Neither calculated nor measured, every value below is a machine-learned model's estimate of what the named method would find. Some random noise has been added.

Modelling a complex of one H atom in place of a host S atom and one Si atom in place of a host S atom at nearest-neighbour separation in monolayer MoS2 with ML-predicted HSE06, one finds that the pairing energy (isolated neutral defects minus neutral pair, positive if bound) is about 1.2 eV.
The table lists the ML-predicted HSE06 neutral-pair binding energy (positive when the pair is more stable than its separate neutral parts) for the Mo_Ga substitutional defect in the first coordination shell of an interstitial S atom in β-Ga2O3 as about 1.6 eV.
Q: What is the ML-predicted HSE06 pairwise binding energy for one W atom in an interstitial position and the O monovacancy in adjacent positions in the BeO lattice (remark: all defects neutral)? A: 3.5 eV.
Question: For the B_i defect directly beside N on the O sublattice in Al2O3 (C2/m), what is the complex binding energy (sum of the two neutral formation energies minus that of the neutral pair) in ML-predicted HSE06? Answer: 5.6 eV.
The ML-predicted HSE06 pairing energy (isolated neutral defects minus neutral pair, positive if bound) for the Cl interstitial as a nearest neighbour of interstitial Ni in bulk 2H-MoS2 is 0.9 eV.
The ML-predicted HSE06 functional places the binding energy for the 1NN complex of substitutional Cd on the In site with the Pd interstitial in bixbyite In2O3 (remark: all defects neutral) at 2.70 eV.
ML-predicted HSE06 puts the defect-pair binding energy (all species neutral, positive for attraction) for bulk hexagonal BN with a single Sb atom replacing B sitting right next to Sn at a site normally held by B at 1.1 eV.
Using ML-predicted HSE06, we find that the binding energy (drop in energy from two distant neutral defects to one neutral pair) for the nearest-neighbour pair of the Br_O substitutional defect and a single As atom replacing O in Ga2O3 (C2/m) is 0.86 eV.
